Sn₅Nb₄La₁₀BC₆ (P6̄m2); ML-r2SCAN; product of resistivity and electron mean free path along the most favourable axis: 28.7 ×10⁻¹⁶ Ω m²